These calculated values have been blurred a little, so none is exact.

The approximate r2SCAN+rVV10 with HSE06 band edges data give the valence offset (film less substrate) for the hexagonal ZnS(10-10) [4H polytype]/cubic PbSe(111) interface as -1.5 eV.
The entry for the cubic GeTe(110)/orthorhombic AgCuS(010) interface records the approximate r2SCAN+rVV10 with HSE06 band edges valence offset (film less substrate) as 1.36 eV.
According to approximate r2SCAN+rVV10 with HSE06 band edges, the valence offset (film less substrate) for the monoclinic Bi₂O₃(11-1)/trigonal MgBr₂(0001) interface equals 1.9 eV.
The valence offset (film less substrate) that approximate r2SCAN+rVV10 with HSE06 band edges assigns to the cubic BaZrO₃(100)/hexagonal BN(0001) interface is 0.37 eV.
In the case of R-3m B(10-11) on R3m MoS2(0001), the valence offset (film less substrate) from approximate r2SCAN+rVV10 with HSE06 band edges is 0.26 eV.
Property: valence offset (film less substrate); system: the orthorhombic GeS(100)/rhombohedral KLaO₂(0001) interface; approximate r2SCAN+rVV10 with HSE06 band edges value: about -0.97 eV.
